These calculated values have been blurred a little, so none is exact

## 4H-SiC, Si-on-C substitution and a single Si atom replacing C on neighbouring sites
approximate HSE06 results
association energy for Si_C(0) + Si_C(0) → Si_C–Si_C(0): -0.02 eV

## monoclinic ZrO2, complex of a nitrogen atom occupying an oxygen site and a tantalum atom occupying a zirconium site
approximate HSE06 results
binding energy (positive if they attract) (N_O(-1) + Ta_Zr(0) → N_O–Ta_Zr(-1)): 0.11 eV

## beta-Ga2O3, fluorine substituting for oxygen next to germanium on the gallium site
approximate HSE06 results
binding energy (attraction positive) for F_O(+1) + Ge_Ga(+1) → F_O–Ge_Ga(+2): -0.9 eV

## cuprite Cu2O, vacancy of O next to a vacancy of O
approximate HSE06 results
energy gain upon v_O(0) + v_O(0) + e⁻ → v_O–v_O(-1): 0.29 eV

## wurtzite GaN, 1NN complex of substitutional Sc on the Ga site with substitutional Cd on the Ga site
approximate HSE06 results
fixed-charge binding energy (q = 0): -0.07 eV

## bulk hexagonal BN, C-on-N substitution immediately neighbouring the B-on-N substitution
approximate HSE06 results
charge-neutral pair binding energy: 0.91 eV

## ZrSiO4 in I41/amd, P-on-Si substitution adjacent to a single O vacancy
approximate HSE06 results
fixed-charge binding energy for P_Si(+1) + v_O(-1) → P_Si–v_O(0): 1.61 eV

## cubic CdTe, V_Cd-V_Te pair
approximate HSE06 results
binding energy for E_F pinned at the valence band's top: 0.25 eV

## alpha-Al2O3, lanthanum substituting for aluminum paired with a missing aluminum atom
approximate HSE06 results
remark: La_Al–v_Al can rearrange into a lower defect; v_Al can rearrange into a lower defect
binding energy of the -1 complex: 2.02 eV

## bixbyite In2O3, nearest-neighbour configuration of the W-on-In substitution and substitutional Si on the In site
approximate HSE06 results
neutral binding energy: -0.34 eV

## SiGe, ordered as zinc blende (the real alloy is random), B on Si's site next to a vacancy of Si
approximate HSE06 results
remark: B_Si–v_Si(+1) can rearrange into a lower defect; B_Si–v_Si can rearrange into a lower defect; B_Si(-1) can rearrange into a lower defect
pair binding energy for a Fermi level at the valence band's top: 1 eV

## ferroelectric orthorhombic HfO2, O vacancy beside Sc on the Hf site
approximate HSE06 results
remark: the host may rearrange around Sc_Hf(+1)
binding energy with the Fermi level at the host's own trapped hole's level: 0.09 eV

## hafnon, HfSiO4, nearest-neighbor pair of F in place of one O atom and Al replacing a Si atom
approximate HSE06 results
association energy for Al_Si(0) + F_O(+1) → Al_Si–F_O(+1): 0.75 eV

## silicon, B on Si's site next to C on Si's site
approximate HSE06 results
binding energy at E_F = the conduction band's bottom: -0.73 eV

## wurtzite AlN in P63mc, complex of Hf replacing an Al atom and substitutional O on the N sublattice
approximate HSE06 results
binding energy (positive if they attract) (Hf_Al(0) + O_N(+1) → Hf_Al–O_N(+1)): 0.5 eV

## zinc-blende InP, C on P's site next to Cd on In's site
approximate HSE06 results
remark: C_P–Cd_In can rearrange into a lower defect
binding energy (attraction positive) for C_P(-1) + Cd_In(-1) + h⁺ → C_P–Cd_In(-1): 0.19 eV